Surrogate-model predictions

We ran ML-HSE06 on a nearest-neighbor pair of germanium substituting for silicon and arsenic replacing a carbon atom in 4H-SiC and found that its binding energy at E_F = the conduction band's bottom is -0.09 eV. We ran ML-HSE06 hybrid DFT on interstitial Cr next to interstitial vanadium (V, which isn't a vacancy) in monoclinic ZrO2 (space group P21/c) and found that its complex binding energy (n-type limit, EF = Ec, positive means attraction) is 0.57 eV. We ran ML-predicted HSE06 on the S_O-Sn_Hf pair in HfO2 (space group Pca21) (remark: shallow levels aren't counted) and found that its transition level above valence band (+6/+4) is 0.9 eV. When O on C's site next to interstitial F in diamond is calculated with surrogate HSE06, the stabilization energy of the pair in O_C(+1) + F_i(-1) → O_C–F_i(0) is 3.76 eV. When the In-on-Zr substitution directly beside the La-on-Zr substitution in Hf0.5Zr0.5O2 in hafnia's polar orthorhombic form, with Hf and Zr in alternate (001) planes is calculated with surrogate HSE06, the binding energy in the neutral charge state is 0.91 eV. When a nearest-neighbor pair of a Zn atom occupying a Si site and Be replacing a Si atom in ZrSiO4 (space group I41/amd) is calculated with ML-HSE06 (remark: shallow levels aren't counted), the +1/0 level relative to the VBM is 0.52 eV. We ran surrogate HSE06 on Mg at a site normally held by Al in the first coordination shell of Ca occupying one Al site in theta-Al2O3 and found that its binding energy (positive if they attract) (Ca_Al(0) + Mg_Al(-1) → Ca_Al–Mg_Al(-1)) is 0.31 eV. When the Si_Ge-W_Ge pair in rutile GeO2 is calculated with ML-predicted HSE06 (remark: shallow levels aren't counted), the transition level above valence band (+1/0) is 3.35 eV.